Within ML-DFT-r2SCAN, a Nb$_{2}$AlC/β-Ga$_{2}$O$_{3}$(100) Schottky junction is found to have an interfacial energy per unit area (γ$_{int}$) of -1.27 J m⁻².

PuSnSe4 [P2/m] was studied in ML-r2SCAN+rVV10 (remark: without LO-TO splitting), where its highest phonon wavenumber at q = 0 (without LO–TO splitting) equals 219 1/cm.

Within ML-DFT-HSE06, C on As's site in BeGa2SiSbAs3 [P1] (remark: further charges may be stable) is found to have a (0/1-) charge transition level above the VBM of 0.02 eV.

Within ML-DFT-r2SCAN, a neutral S vacancy in PdS [P42/mmc] (S-rich) is found to have a defect formation enthalpy ΔH$_{f}$ of 3.09 eV.

Within ML-r2SCAN and r2SCAN+rVV10, RbYTe2 [R-3m] is found to have a clamped-ion dielectric permittivity ε(∞) of 5.75.

Within ML-RPBE, a (10$\bar{1}$0)-oriented surface of La$_{3}$P$_{2}$S [#164] is found to have an E$_{ads}$(H) from RPBE of -0.42 eV.

NiPtZn3Sn2 [P63/mmc] was studied in ML-DFT-r2SCAN, where its ħω_p equals 5.64 eV.

Within ML-DFT-r2SCAN, LaZn$_{2}$ [#194] is found to have a shear modulus of 23.1 GPa.

ZrSb2O7 [Pa-3] was studied in ML-r2SCAN+U, where its shear modulus equals 63 GPa.

a-Ga$_{18}$La$_{17.3}$Ti$_{3.9}$O$_{60.8}$ was studied in ML-DFT-r2SCAN (remark: a learned potential made the glass), where its formation energy equals -2.98 eV/atom.

Within ML-r2SCAN+rVV10, a-C:H (37 at.% H, 1.887 g/cc) (remark: a learned potential made the glass) is found to have a formation energy of 0.19 eV/atom.

Hf$_{2}$BiGe [#194] was studied in ML-DFT-r2SCAN, where its shear modulus equals 56 GPa.

A substitutional S impurity at the F site in Sr$_{2}$InO$_{3}$F [#129] (in the growth that favours it most) was studied in ML-r2SCAN with HSE06 band edges (remark: further charges may be stable), where its midgap formation energy equals 0.94 eV.

a-Hf$_{27.2}$B$_{8.1}$Al$_{3.1}$O$_{42.5}$N$_{19.1}$ was studied in ML-DFT-r2SCAN (remark: a learned potential made the glass), where its ε$_{s}$ equals 18.2.

ScCu6Si2 [P-3m1] was studied in ML-DFT-r2SCAN, where its shear modulus equals 45.3 GPa.

P-3m1 Ba3MgNb2O9(01-11) on P41212 SiO2(100) was studied in ML-r2SCAN+rVV10 with HSE06 band edges, where its valence-band edge of Ba$_{3}$MgNb$_{2}$O$_{9}$ above that of SiO$_{2}$ equals 1.21 eV.